Estimated by a model fitted to DFT

When interstitial Br diffusion in LiTaO3 [R3c] (rhombohedral, charge -1) is calculated with surrogate r2SCAN, the hopping barrier for long-range diffusion is 1.11 eV.

We ran ML-estimated r2SCAN on vacancy-mediated indium diffusion in SiC [F-43m] (3C, on Si's site, paired with a vacancy of Si, charge 0) and found that its migration barrier is 6.08 eV.

We ran estimated r2SCAN on Bi_i in charge state +1 in Al2O3 [R-3c] (corundum) and found that its long-range migration barrier is 1.78 eV.

When the 0 state of diffusing Ru interstitials in HfO2 (monoclinic) is calculated with ML-predicted HSE06, the migration enthalpy is 2.67 eV.

When W interstitial in the +4 charge state in zinc-blende ZnSe is calculated with ML-predicted HSE06, the energy barrier for diffusion (excluding formation) is 1.62 eV.